# Output of a DFT surrogate for real and hypothetical materials

With ML-DD-RSH-CAM, we obtain for the Li(Mg) defect in Mg3Se2S (Cc, No. 9) (remark: further charges may be stable) a (+1/0) defect level above the top of the valence band of 0.63 eV. Calculations on C on O's site in Cd3(AsO4)2 (P21/c) with ML-HSE06 (remark: further charges may be stable) yield a (+1/0) defect level above the top of the valence band of 3.12 eV. With ML-HSE06, we obtain for the S(i) defect in MgCdS2 (Pmn2_1, No. 31) (remark: further charges may be stable) a (+1/0) defect level above the top of the valence band of 0.54 eV. Calculations on the H(i) defect in PtSnSe (Pca2_1, No. 29) with ML-r2SCAN with HSE06 band edges (remark: further charges may be stable) yield a (+1/0) defect level above the top of the valence band of 0.62 eV. With ML-HSE06, we obtain for N on O's site in BaC2O4 (Pmna) (remark: further charges may be stable) a (+1/0) defect level above the top of the valence band of 2.39 eV. With ML-r2SCAN with HSE06 band edges, we obtain for the S(i) defect in Ca2GeS4 (Pnma, No. 62) (remark: further charges may be stable) a (+1/0) defect level above the top of the valence band of 0.78 eV. With ML-HSE06, we obtain for the Nb(Cu) defect in CuBSe2 (I-42d, No. 122) (remark: further charges may be stable) a (+1/0) defect level above the top of the valence band of 1.04 eV. With ML-r2SCAN with HSE06 band edges, we obtain for the V(Hf) defect in LiHfPtIn (F-43m, No. 216) (remark: further charges may be stable) a (+1/0) defect level above the top of the valence band of 0.08 eV.